Surrogate-model predictions.

ML-r2SCAN meta-GGA run on AlO8P2Sc in I-4m2, #119, at 300 K finished: median τph (heat carriers) = 5.2 ps
ML-r2SCAN meta-GGA run on Al2S3SeZn in P1, #1, at 300 K finished: median τph (heat carriers) = 51 ps
ML-r²SCAN+U run on Na3O6Sr2W in C2/m, #12, at 300 K finished: median τph (heat carriers) = 8.2 ps
ML-r²SCAN+U run on O6ScSnV2 in P-1, #2, at 300 K finished: median τph (heat carriers) = 9.5 ps
ML-r²SCAN+U run on CaO3V in P21/m, #11, at 300 K finished: median τph (heat carriers) = 6.6 ps
ML-r2SCAN meta-GGA run on AgEr3S7Si in P63, #173, at 300 K finished: median τph (heat carriers) = 11.3 ps
ML-r²SCAN+rVV10 run on Mg2GeCdSe4 in I-42m, at 300 K finished: median τph (heat carriers) = 14.7 ps
ML-r²SCAN+U run on BaCoO8Se2 in P4/n, #85, at 300 K finished: median τph (heat carriers) = 3.73 ps
ML-r²SCAN+U run on Fe3LiSe5 in Cmcm, #63, at 300 K finished: median τph (heat carriers) = 9.9 ps
ML-r²SCAN+rVV10 run on ordered W0.5Mo0.5O2 in P-6m2, #187, at 300 K finished: median τph (heat carriers) = 31.8 ps
ML-r2SCAN meta-GGA run on Cd2NiO8P2 in P-1, #2, at 300 K finished: median τph (heat carriers) = 9.5 ps
ML-r2SCAN meta-GGA run on CeLi2N2 in P-3m1, #164, at 300 K finished: median τph (heat carriers) = 8.2 ps
ML-r2SCAN meta-GGA run on Mo2N10Ti2Y2Zr in R3, #146, at 300 K finished: median τph (heat carriers) = 7.6 ps
ML-r²SCAN+rVV10 run on BiGa3InSe4Te2 in P-6m2, #187, at 300 K finished: median τph (heat carriers) = 24.6 ps
ML-r2SCAN meta-GGA run on MgSnTe3Zn in P63/mcm, #193, at 300 K finished: median τph (heat carriers) = 5.7 ps
ML-r2SCAN meta-GGA run on GaGeF7 in P21, at 300 K finished: median τph (heat carriers) = 4.12 ps
ML-r2SCAN meta-GGA run on CaClCuO3Tb in P4/nmm, #129, at 300 K finished: median τph (heat carriers) = 2.17 ps
ML-r²SCAN+rVV10 run on Cr3Cu2S8Ta in Pmna, #53, at 300 K finished: median τph (heat carriers) = 55 ps
ML-r2SCAN meta-GGA run on InMo2O7F in P2/c, at 300 K finished: median τph (heat carriers) = 6.0 ps
ML-r²SCAN+U run on As2CaMnO8 in R-3, #148, at 300 K finished: median τph (heat carriers) = 0.73 ps
ML-r2SCAN meta-GGA run on Mg2InGa3O8 in R-3m, at 300 K finished: median τph (heat carriers) = 26.1 ps
ML-r2SCAN meta-GGA run on Cd2CuO8Sb2 in C2, #5, at 300 K finished: median τph (heat carriers) = 14.2 ps
ML-r²SCAN+rVV10 run on Rb3NbSe4 in Pnma, at 300 K finished: median τph (heat carriers) = 3.40 ps
ML-r2SCAN meta-GGA run on Cu2MgS2 in P-3m1, #164, at 300 K finished: median τph (heat carriers) = 4.11 ps
ML-r2SCAN meta-GGA run on AgPbTe3Y in Pnma, #62, at 300 K finished: median τph (heat carriers) = 7.8 ps
ML-r2SCAN meta-GGA run on Ba4Cu2O7 in Cmmm, #65, at 300 K finished: median τph (heat carriers) = 16.3 ps
ML-r2SCAN meta-GGA run on ordered SrAs1.5P1.5 in P21/m, #11, at 300 K finished: median τph (heat carriers) = 11.0 ps
ML-r2SCAN meta-GGA run on O6SeTe in R-3, #148, at 300 K finished: median τph (heat carriers) = 16.2 ps
ML-r2SCAN meta-GGA run on CsMg4O12Sb3 in R3, #146, at 300 K finished: median τph (heat carriers) = 20.2 ps
ML-r2SCAN meta-GGA run on AlLi2NaO2 in P-3m1, #164, at 300 K finished: median τph (heat carriers) = 3.14 ps
ML-r2SCAN meta-GGA run on O7Pb2Tb2 in Fd-3m, #227, at 300 K finished: median τph (heat carriers) = 17.7 ps
ML-r²SCAN+U+rVV10 run on AlAs2IrO8 in Pnnm, at 300 K finished: median τph (heat carriers) = 14.2 ps